Surrogate-model predictions

crystal  functional  remark  result
PrHg(100) [Pm-3m] on top of Ba2SnO4(001) [I4/mmm]  ML-estimated r2SCAN+rVV10  this method failed a lab check: work of separation  work per unit area to separate the interface into two free surfaces 1.2 J/m^2
LaSb(100) [Fm-3m] on top of GdNbO4(110) [C2/c]  ML-estimated r2SCAN+rVV10  this method failed a lab check: work of separation  work per unit area to separate the interface into two free surfaces 0.9 J/m^2
Rh(111) on top of CoSi(110)  ML-estimated r2SCAN+rVV10  this method has passed no lab check, and failed one on pairs that react  reversible work per unit area to separate the interface into two free surfaces 4.2 J/m^2
Er(0001) [P63/mmc] on top of Ta2C(0001) [P-3m1]  ML-estimated r2SCAN+rVV10  -  work per unit area to separate the interface into two free surfaces 3.6 J/m^2
Ti5Te4(110) [I4/m] on top of PdTe(0001) [P63/mmc]  ML-estimated r2SCAN+rVV10  -  work per unit area to separate the interface into two free surfaces 1.4 J/m^2
SrSb2O6(10-11) [P-31m] on top of Ta3N5(001) [Cmcm]  ML-estimated r2SCAN+rVV10  -  work per unit area to separate the interface into two free surfaces 2.3 J/m^2
TaN(10-10) [P-62m] on top of CoSn2(110) [I4/mcm]  ML-estimated r2SCAN+rVV10  -  work per unit area to separate the interface into two free surfaces 2.5 J/m^2
NiAs(10-10) [P63/mmc] on top of GaSb(100) [F-43m]  ML-estimated r2SCAN+rVV10  this method failed a lab check: work of separation  work per unit area to separate the interface into two free surfaces 0.9 J/m^2